Estimates, from a fitted model

# ML-estimated forbidden gap [eV]
BaMg2N2 (barium magnesium nitride) is 2.3
Ge0.6Sn0.4S2 (space group P-3m1) is 2.8
Al0.1Ga0.9N (aluminum gallium nitride) is 3.5
LiInP2O7 is 5.5
LiReF6 (lithium rhenium fluoride) is 1.7
Ba2SbS5P is 2.5
Er2GeSe5 is 1.4
PbTe0.12Cl0.48Se0.35S0.05 is 1.1
AgGa0.6In0.4Te2 (silver gallium indium telluride) is 1.1
TbTa4H4NO12 is 3.4
SbSCl is 2.3
Ba4ZrAs4 (barium zirconium arsenide) is 0.9
Ca2Sb2Se3O2 is 1.4
As4F4Fe3H8N2O12 is 2.8
I6K1.7Li0.3Pt is 1.3
Gd2GeZnO6 (space group P21/c, No. 14) is 5.2
CsBr0.8Cl0.2 is 7.1
Bi4I3Br0.7Cl0.3O4 is 1.7
Sr3In2As4 (strontium indium arsenide) is 0.8
ZnCu2SiS3.9O0.1 is 3.0
Cs2ZnSi3Te8 is 1.7
C0.95Al0.05 is 2.2
GdTm3Cd4O10 is 3.6
Rb5Nb2Tl2FeSe10 is 1.5